Estimated by a model fitted to DFT

ML-DFT-HSE06 gives Se on O's site next to a vacancy of Hf in monoclinic HfO2 [P21/c] a binding energy Eb for neutral pair from neutral constituents (energy cost of separating the pair) of 5.86 eV.
ML-predicted DFT-r2SCAN gives interstitial Ni (Ni_i) diffusion in 3C-SiC [F-43m, #216] (+2 charge state) a migration barrier of 2.77 eV.
surrogate DFT-HSE06 gives the Sn_Al–V_O center in alpha-Al2O3 [R-3c, #167] (remark: shallow levels aren't counted) a (0/+) thermodynamic transition level above the valence band edge of 5.61 eV.
ML-DFT-HSE06 gives Be on Ga's site next to W on Ga's site in wurtzite GaN [P63mc] (remark: shallow levels aren't counted) a (0/+) thermodynamic transition level above the valence band edge of 2.36 eV.